Surrogate-model predictions

According to surrogate HSE06, a complex of P at a Si site and a C_i interstitial in diamond cubic Si (space group Fd-3m) has a neutral complex dissociation energy of 0.99 eV.
According to ML-estimated HSE06, Li on Zn's site next to Re on Ga's site in crystalline InGaZnO4, with Ga and Zn ordered in rows has a fixed-charge binding energy (q = +1) of 0.83 eV.
According to estimated HSE06, H on the C sublattice directly beside one P atom in place of a host C atom in 4H-SiC (space group P63mc) has a Fermi-level-dependent binding energy at mid-gap of 1.27 eV.
According to surrogate HSE06, interstitial Li next to interstitial vanadium (V, which isn't a vacancy) in wurtzite BeO (space group P63mc) (remark: shallow levels aren't counted) has a transition level ε(−/2−) measured from the VBM of 8.45 eV.
According to ML-estimated HSE06, the N_O-Se_O pair in Hf0.5Zr0.5O2 in hafnia's polar orthorhombic form, with Hf and Zr in alternate (001) planes has a defect-pair binding energy for N_O(-1) + Se_O(0) → N_O–Se_O(-1) of 0.14 eV.
At the estimated HSE06 level, the Fe_Ga substitutional defect in the first coordination shell of substitutional Cl on the N site in wurtzite GaN (space group P63mc) shows a binding energy (positive if they attract) (Fermi level at mid-gap) of 0.51 eV.
At the ML-predicted HSE06 level, a C_i interstitial beside tellurium on the germanium site in germanium (remark: shallow levels aren't counted) shows a position of the +2/+1 level above the VBM of 0.2 eV.
According to ML-predicted HSE06, the first-neighbour pair formed by the Si-on-C substitution and Sc at a site normally held by C in C (space group Fd-3m) has a pair binding energy (Sc_C(0) + Si_C(0) → Sc_C–Si_C(0)) of -0.48 eV.
At the estimated HSE06 level, a complex of the vanadium interstitial and phosphorus incorporated on the oxygen sublattice in zirconium(IV) silicate (space group I41/amd) (remark: shallow levels aren't counted) shows a transition level above valence band (+3/+2) of 1.66 eV.
At the estimated HSE06 level, F replacing a P atom next to a missing P atom in cubic GaP shows a binding energy (positive if they attract) (F_P(+1) + v_P(+1) → F_P–v_P(+2)) of 0.52 eV.
According to ML-HSE06, Sn on Si's site next to a vacancy of Si in hafnon (HfSiO4) (remark: shallow levels aren't counted) has a -4/-6 transition level relative to the CBM (downward) of 0.57 eV.
At the ML-estimated HSE06 level, the I_O-Si_Al pair in α-Al2O3 shows a binding energy of the complex formed via I_O(+1) + Si_Al(-1) → I_O–Si_Al(0) of 1.84 eV.
According to ML-predicted r2SCAN, F migration by the vacancy mechanism in CdTe (space group F-43m) (zinc-blende, on Te's site, paired with a vacancy of Te, charge +1) has a migration barrier of 1.63 eV.
At the ML-estimated r2SCAN level, diffusing Cd interstitials [+1] in HfO2 (polar orthorhombic) shows a migration barrier of 1.54 eV.
According to ML-estimated HSE06, the Ca_Si-I_N pair in β-Si3N4 has an energy lowering upon pairing, Ca_Si(-1) + I_N(+2) → Ca_Si–I_N(+1) of 2.55 eV.
At the ML-estimated HSE06 level, Ga_int with charge +1 in LaAlO3 (rhombohedral) shows a diffusion barrier of 1.15 eV.